Estimates, from a fitted model

For each compound: ML-estimated thermal conductivity κ [W/(m K)]; ML-estimated bulk modulus K [GPa]; ML-estimated formation enthalpy [eV/atom]; ML-estimated Debye temperature [kelvin]
AsMnSe3: 3.4, 33, -0.42, 195
Ta<sub>3</sub>CeS<sub>6</sub> (tantalum cerium sulfide): 3.2, 100, -1.50, 304
BaHfSe<sub>3</sub> (barium hafnium selenide): 0.9, 62, -1.88, 213
Zr<sub>3</sub>Ni<sub>3</sub>F<sub>4</sub> (zirconium nickel fluoride): 5.2, 130, -2.09, 389
PO<sub>2</sub>: 5.0, 25, -2.17, 350
orthorhombic Cr<sub>0.42</sub>Sb<sub>1.58</sub>Se<sub>2.73</sub>S<sub>0.27</sub> (Pnma, orthorhombic): 0.78, 34, -0.34, 190
LiHoS<sub>2</sub> (lithium holmium sulfide): 2.9, 52, -2.10, 312
CrAs2: 6.4, 120, -0.22, 431
Ba<sub>10</sub>Cu<sub>5</sub>Bi<sub>10</sub>O<sub>29</sub> (barium copper bismuth oxide): 1.4, 65, -1.89, 255
Sr<sub>3</sub>LiMnAs<sub>3</sub> (strontium lithium manganese arsenide): 1.7, 44, -1.07, 257
Ho2CdCu8GeS10: 0.9, 77, -0.81, 286
Zn<sub>0.4</sub>Mg<sub>0.6</sub>S (zinc magnesium sulfide): 4.4, 65, -1.43, 353
LiHf<sub>2</sub>Tl<sub>11</sub>Te<sub>2</sub>S<sub>8</sub>: 0.36, 28, -0.71, 134
NdCo1.13Ge0.748Si0.132: 2.8, 90, -0.62, 283
Zn0.78Be0.22Se: 5.4, 71, -0.88, 298
GdSc<sub>3</sub>Cu<sub>4</sub>O<sub>10</sub> (gadolinium scandium copper oxide): 2.7, 150, -2.53, 477